Properties predicted by machine learning for real and hypothetical materials (not first-principles results):

ML-r²SCAN+U run on KRbCr2C4O12 (R-3, no. 148) finished: electron effective mass m* = 5.8 m0
ML-r²SCAN+rVV10 run on calcium zinc selenide Ca3ZnSe4 (P-43m, no. 215) finished: electron effective mass m* = 0.32 m0
ML-r2SCAN run on SrAl2Si3O4N4 (Cmc2_1, no. 36) finished: electron effective mass m* = 0.47 m0
ML-r²SCAN+rVV10 run on rubidium sodium arsenide RbNa5As2 (Immm, no. 71) finished: electron effective mass m* = 0.125 m0
ML-r²SCAN+rVV10 run on C9H21MgIN3 (P-1, no. 2) finished: electron effective mass m* = 2.32 m0
ML-r2SCAN run on SrVOF5 (Pbcm, no. 57) finished: electron effective mass m* = 21.0 m0
ML-r²SCAN+rVV10 run on CuC10N2F6I4Cl2 (P-1, no. 2) finished: electron effective mass m* = 13.1 m0
ML-r2SCAN run on Zr7O13(TeO3) (P1) finished: electron effective mass m* = 3.7 m0
ML-r²SCAN+U run on sodium cobalt titanium fluoride NaCoTi2F11 (C2/m, no. 12) finished: electron effective mass m* = 14.0 m0
ML-r2SCAN run on YSiO3F (P-62c) finished: electron effective mass m* = 0.59 m0
ML-r²SCAN+rVV10 run on yttrium nickel iodide Y6NiI10 (P-1, no. 2) finished: electron effective mass m* = 1.10 m0
ML-r²SCAN+rVV10 run on C8H18N4O3 (C2/c) finished: electron effective mass m* = 4.4 m0